# A fitted model's guesses for materials that may not exist (not calculations)

We ran ML-r2SCAN with hybrid band edges on amorphous Ti0.8Hf0.2O2 on SiGe (remark: a learned potential made the glass; this method failed a lab check) and found that its conduction band offset (insulator relative to the semiconductor) is 0.60 eV.

We ran ML-r2SCAN on orthorhombic Rb$_2$AgP(112) surface [#63] and found that its specific surface energy is 0.33 J m-2.

We ran ML-r2SCAN on tetragonal Sr$_4$ZnO$_5$ [#105] and found that its electron effective mass is 0.44 m₀.

When monoclinic Hg$_3$Al$_2$Se$_6$ [#5] is calculated with ML-r2SCAN and r2SCAN+rVV10, the static dielectric constant ε$_0$ is 15.2.